crystal, symmetry, functional, maximum longitudinal piezoelectric coefficient d_33* [pC/N]
Cd4SSe3, "Pmn21, #31", ML-r²SCAN+rVV10 and r²SCAN, 8.7
ErO14P4V, "P1, #1", ML-r²SCAN+U and HSE06, 5.3
Ba2Ge2MgO7, "P-421m, #113", ML-r2SCAN, 1.3
CuFePo8Sc4, "F-43m, #216", ML-r²SCAN+U and HSE06, 3.1